Machine-learning estimates, not calculations

Calculations on interstitial N in charge state -1 in orthorhombic YF3 with ML-HSE06 yield a migration barrier of 0.88 eV. With ML-predicted r2SCAN, we obtain for the N interstitial with charge -1 in Cu2O (cuprite) a hopping barrier for long-range diffusion of 1.03 eV. Calculations on Sb atom at an interstitial site with charge +5 in hafnon, HfSiO4 with estimated r2SCAN yield a rate-limiting migration barrier of 2.17 eV. Calculations on W_Be with a neighbouring V_Be in the 0 charge state in BeO (space group P63mc) (wurtzite) with ML-estimated r2SCAN yield an activation energy for migration of 2.72 eV. With estimated r2SCAN, we obtain for interstitially diffusing Hf carrying total charge +2 in AlN (space group P63mc) (wurtzite) an energy barrier for diffusion (excluding formation) of 1.99 eV. With estimated r2SCAN, we obtain for the Ge_Au–V_Au complex in Au (space group Fm-3m) (fcc) a migration energy of 0.29 eV. Calculations on Cu(i), q = +2 in MgO (rock-salt) with estimated r2SCAN yield an energy barrier for diffusion (excluding formation) of 0.78 eV. Calculations on vacancy-mediated K_Si (V_Si partner) [-3] in SiC (space group P63mc) (4H) with surrogate r2SCAN yield a migration barrier of 3.89 eV. With surrogate r2SCAN, we obtain for the O interstitial in the +2 charge state in C (space group Fd-3m) (diamond-cubic) a migration barrier of 3.08 eV. With surrogate r2SCAN, we obtain for Se migration by the vacancy mechanism in La2O3 (space group P-3m1) (hexagonal, on O's site, paired with a vacancy of O, charge 0) a migration barrier of 2.93 eV. Calculations on the interstitial N atom carrying total charge 0 in litharge-type SnO with ML-predicted HSE06 yield a migration barrier of 1.41 eV. With surrogate r2SCAN, we obtain for interstitial Ta in charge state +1 in zinc-blende CdTe a migration enthalpy of 1.05 eV.